amorphous Sb14Si11Se75 by ML-r2SCAN+D3 (remark: a learned potential made the glass) -> energy of formation per atom -0.16 eV/atom
amorphous Si61K24Y15 oxide by ML-r2SCAN+rVV10 (remark: a learned potential made the glass) -> Young's modulus E 51.8 GPa
I41md TaAs(103) on Im-3 IrP3(110) by ML-r2SCAN+rVV10 with HSE06 band edges (remark: this method failed a lab check) -> n-type SBH 1.00 eV
ordered TlSb<sub>0.0625</sub>As<sub>0.9375</sub> (No. 217) by ML-r2SCAN+rVV10, quasi-harmonic to first order -> mean linear thermal expansion coefficient at 300 K from r2SCAN 8.8 ppm/K
CdAgF3 (Pnma, #62) by ML-DFT-r2SCAN -> m<sub>h</sub> 7.4 m₀
rubidium indium rhodium oxide (Rb<sub>2</sub>InRhO<sub>4</sub>) (No. 164) by ML-DFT-r2SCAN -> static k value 10.4
amorphous Te46Ni33B21 oxide by ML-r2SCAN+rVV10 (remark: a learned potential made the glass) -> ΔE<sub>form</sub> -1.51 eV/atom
amorphous P22Te78 by ML-r2SCAN+rVV10 (remark: a learned potential made the glass) -> density ρ 5.27 g cm⁻³
barium zinc manganese oxide (BaZnMn<sub>2</sub>O<sub>6</sub>) (No. 146) by ML-r2SCAN+U -> m<sub>h</sub> 5.0 m₀
Tb<sub>6</sub>CoBi<sub>2</sub> intermetallic (No. 189), (10-11) slab by ML-DFT-r2SCAN -> surface energy 0.97 J m⁻²
NiIrAsO<sub>6</sub> (No. 163) by ML-r2SCAN+U -> plasma frequency 0.90 eV
BaAg2GeTe2Se2 (P212121) by ML-r2SCAN and r2SCAN+rVV10 -> optical permittivity ε<sub>opt</sub> 8.3